crystal & symmetry & method & static relative permittivity \\
\hline
rhombohedral hafnium selenite & R3, no. 146 & ML-r²SCAN & 10 \\
Cs4Na2YScCl12 & Fm-3m & ML-r²SCAN and r²SCAN+rVV10 & 7 \\
rhombohedral Rb$_{2}$Ca$_{2}$(CO$_{3}$)$_{3}$ & R3, no. 146 & ML-r²SCAN & 7 \\
K2TeO4 & Pnma & ML-r²SCANh & 6.5 \\